Surrogate-model predictions

R3̄c GaF₃(101̄4) with a P6₃/mmc InSe(0001) overlayer was studied in ML-estimated r2SCAN+rVV10, where its work of separation (WoS) equals 0.3 J m-2.
P6₃/mmc AuSn(101̄1) with a Pm3̄m NdHg(110) overlayer was studied in ML-estimated r2SCAN+rVV10, where its work of separation (WoS) equals 1.9 J m-2.